Output of a DFT surrogate

Task: estimate the ML-DFT (r2SCAN) result for a solid solution of manganese in cobalt at a temperature of 500 K.
Answer: ΔG_seg (bulk → GB) -0.26 eV